Calculated results with some random noise added

[approximate HSE06] silicon, In_Si-S_Si complex: complex binding energy with E_F at the conduction band's bottom = 1.05 eV
[approximate HSE06] monoclinic HfO2, Ca on Hf's site next to W on Hf's site: association energy for Ca_Hf(-2) + W_Hf(+1) → Ca_Hf–W_Hf(-1) = 0.68 eV